At the ML-DFT-HSE06 level, SrTiO3 (R-3c) shows a high-frequency dielectric constant ε_∞ of 5.1.

At the ML-DFT-r2SCAN level, yttrium vanadium molybdenum oxide (YVMoO₇) (Pnma) shows a high-frequency dielectric constant ε_∞ of 3.5.

According to ML-DFT-r2SCAN, magnesium calcium sulfide (Mg₃CaS₄) (R3m) has a r2SCAN high-frequency relative permittivity of 3.7.

According to ML-DFT-HSE06, HoVO4 (P4/nbm) has a high-frequency dielectric constant ε_∞ of 4.3.

According to ML-DFT-HSE06, zinc silicofluoride (I4̄) has a high-frequency dielectric constant ε_∞ of 1.9.

According to ML-DFT-HSE06, manganese vanadium chloride (MnVCl₄) (Imma) has a high-frequency dielectric constant ε_∞ of 3.2.

At the ML-DFT-HSE06 level, Sr3Mg3ZrBe6S14 (I4/mcm) shows a high-frequency dielectric constant ε_∞ of 4.9.

According to ML-DFT-HSE06, Nb₃O₇Cl (Pnna) has a high-frequency dielectric constant ε_∞ of 4.4.

According to ML-DFT-HSE06, LiBaP (P63/mmc) has a high-frequency dielectric constant ε_∞ of 7.3.

According to ML-DFT-r2SCAN, cesium strontium yttrium arsenide (CsSr₄YAs₄) (P2₁/m) has a high-frequency dielectric constant ε_∞ of 6.2.

According to ML-r2SCANh, La2Mg2Te5 (R-3m) has a high-frequency dielectric constant ε_∞ of 7.2.

At the ML-DFT-r2SCAN level, Ba₃TaP₃O (Pnma) shows a r2SCAN high-frequency relative permittivity of 6.4.

According to ML-DFT-r2SCAN, Mg2BrCl3O12 (P42/mnm) has a high-frequency dielectric constant ε_∞ of 2.6.

According to ML-DFT-HSE06, calcium thorium phosphate (P1) has a high-frequency dielectric constant ε_∞ of 3.0.

According to ML-DFT-HSE06, Rb₃SnGe₂P₃ (P6₃mc) has a high-frequency dielectric constant ε_∞ of 6.9.

According to ML-DFT-r2SCAN, ZnIn3SnP5 (Cm) has a r2SCAN high-frequency relative permittivity of 10.

According to ML-r2SCAN+U and PBEsol+U, As₃FeO₇ (P2₁) has a high-frequency dielectric constant ε_∞ of 4.4.

According to ML-DFT-HSE06, CaFeTi(PO₄)₃ (R3c) has a high-frequency dielectric constant ε_∞ of 3.2.

At the ML-r2SCANh level, Ag₂CuReO₄Te (P2₁2₁2₁) shows a high-frequency dielectric constant ε_∞ of 5.4.

According to ML-DFT-HSE06, Mg₄NiO₄(OH)₂ (R3̄m) has a high-frequency dielectric constant ε_∞ of 3.1.

According to ML-DFT-HSE06, Sr₂MgTeO₆ (R3̄) has a high-frequency dielectric constant ε_∞ of 3.3.

According to ML-DFT-r2SCAN, LiGeSbO₅ (C2/c) has a high-frequency dielectric constant ε_∞ of 3.3.

At the ML-r2SCAN and HSE06 level, Ca3Cu3(AsO4)4 (P21/c) shows a high-frequency dielectric constant ε_∞ of 3.2.

At the ML-r2SCAN and r2SCAN+rVV10 level, cesium manganese chloride (Cs₂MnCl₆) (Fm3̄m) shows a high-frequency dielectric constant ε_∞ of 3.5.

According to ML-DFT-HSE06, Na3LiSb4P8S24 (P-1) has a high-frequency dielectric constant ε_∞ of 5.5.

According to ML-DFT-r2SCAN, AlInSi₂O₅ (C2/c) has a high-frequency dielectric constant ε_∞ of 3.5.

According to ML-DFT-r2SCAN, C4H2ClN3O2 (Pna21) has a high-frequency dielectric constant ε_∞ of 3.0.

According to ML-DFT-HSE06, C₁₂H₁₁N₃ (P2₁) has a high-frequency dielectric constant ε_∞ of 3.0.

At the ML-DFT-r2SCAN level, U₂O₂(SeO₃) (Aem2) shows a high-frequency dielectric constant ε_∞ of 6.8.

At the ML-DFT-HSE06 level, NF₃·HF (P1̄) shows a high-frequency dielectric constant ε_∞ of 1.9.

At the ML-DFT-r2SCAN level, Tm₆In₄Te₁₀Se₅ (R3̄m) shows a r2SCAN high-frequency relative permittivity of 7.5.

At the ML-DFT-HSE06 level, SrMgGe (Pnma) shows a high-frequency dielectric constant ε_∞ of 16.